* Ti4SiSe8 (R-3m), (0001) surface: ML-RPBE hydrogen adsorption energy calculated with the RPBE functional -0.11 eV
* Hf2PSe (R-3m), (10-14) surface: an ML model of the study of adsorption in HSE06 (starting from r2SCAN's structures) HSE06 adsorption energy of CO -1.15 eV
* CdSiP2 (I-42d), (102) surface: an ML model of the study of adsorption in HSE06 (starting from r2SCAN's structures) HSE06 adsorption energy of HCOO -1.34 eV
* La2Ni3Ge3PtSe (P-4m2), (112) surface: an ML model of the study of adsorption in HSE06 (starting from r2SCAN's structures) HSE06 adsorption energy of CO -1.66 eV
* NbPtGa2 (P4/mmm), (001) surface: an ML model of the study of adsorption in HSE06+D4 (starting from r2SCAN's structures) ΔE_S* (HSE06+D4) -1.85 eV
* LaNiPdGa (R3m), (11-20) surface: an ML model of the study of adsorption in HSE06 (starting from r2SCAN's structures) HSE06 adsorption energy of CO -1.94 eV
* Pb8Ge2As (C2/m), (201) surface: an ML model of the study of adsorption in HSE06+D4 (starting from r2SCAN+rVV10's structures) ΔE_S* (HSE06+D4) -0.36 eV
* Li3Ba2ZnSb4 (P-4m2), (112) surface: ML-RPBE hydrogen adsorption energy calculated with the RPBE functional -0.02 eV
* Ca2LuFe2GaO8 (P-1), (10-1) surface: ML-RPBE sulfur adsorption energy calculated with the RPBE functional 0.11 eV
* Nb4V2In3C3 (C2/c), (010) surface: ML-RPBE CH3 adsorption energy using the revised PBE functional of Hammer, Hansen and Nørskov 0.24 eV
* W3SiN6 (P63/mcm), (10-10) surface: an ML model of the study of adsorption in HSE06 (starting from r2SCAN+rVV10's structures) HSE06 adsorption energy of HCOO -2.63 eV
* Ta2RuGe3 (P63/mmc), (10-10) surface: ML-RPBE nitrogen adsorption energy calculated with the RPBE functional -1.18 eV
* ZrScSi (P4/nmm), (001) surface: ML-RPBE nitrogen adsorption energy calculated with the RPBE functional -1.12 eV
* ScZr3N4 (Pm-3m), (211) surface: an ML model of the study of adsorption in HSE06 (starting from r2SCAN's structures) HSE06-calculated nitrogen adsorption energy ΔE_N 0.01 eV
* Lu20Pa3ScZrAl15C32 (Cm), (10-1) surface: ML-RPBE oxygen adsorption energy calculated with the RPBE functional -1.93 eV
* Co2RhPd (P4/mmm), (001) surface: ML-RPBE carbon adsorption energy calculated with the RPBE functional 1.99 eV
* TiTaB (Fmmm), (301) surface: an ML model of the study of adsorption in HSE06+D4 (starting from r2SCAN's structures) ΔE_S* (HSE06+D4) -3.84 eV
* ZrZnCo4 (F-43m), (111) surface: an ML model of the study of adsorption in HSE06 (starting from r2SCAN+rVV10's structures) HSE06 adsorption energy of CO -2.10 eV
* FeRuSi (P-62m), (0001) surface: an ML model of the study of adsorption in HSE06 (starting from r2SCAN's structures) HSE06-calculated hydrogen adsorption energy ΔE_H -0.68 eV
* Zr3RhFe8 (R3m), (0001) surface: ML-RPBE chlorine adsorption energy calculated with the RPBE functional -2.07 eV
* In7Sn3 (C2/m), (201) surface: ML-RPBE carbon adsorption energy calculated with the RPBE functional 4.31 eV
* Ti4VGe3 (I4/mcm), (101) surface: ML-r2SCAN ΔE_H* (r2SCAN) -1.27 eV
* NaSbS2 (R3), (10-14) surface: ML-RPBE carbon adsorption energy calculated with the RPBE functional 4.53 eV
* Sc6CP2 (C2/m), (20-1) surface: an ML model of the study of adsorption in HSE06+D4 (starting from r2SCAN's structures) ΔE_H* (HSE06+D4) -1.45 eV